Ni3SnGe2 (Immm) by ML-DFT (r2SCAN) => ħω_p (intraband, unscreened) 5.2 eV
Si$_4$H$_2$ON$_3$ClF$_6$ (P$\bar{1}$) by ML-r2SCAN+D4 => estimated minimum direct band gap 5.6 eV
RbLaMo$_2$O$_8$ (P$\bar{3}$m1) by ML-DFT (r2SCAN) => elastic constant C$_{11}$ 54 GPa
Sc$_2$NiRu$_3$ (R$\bar{3}$m) by ML-DFT (r2SCAN) => R at the reflectance dip 62 %